Output of a DFT surrogate for possibly hypothetical materials (not simulated directly).

1. In2Zn2O5/single-layer tungsten disulfide interface: ML-r²SCAN with hybrid band edges (remark: a learned potential made the glass; this method failed a lab check) conduction band offset (In2Zn2O5 relative to WS2) -0.8 eV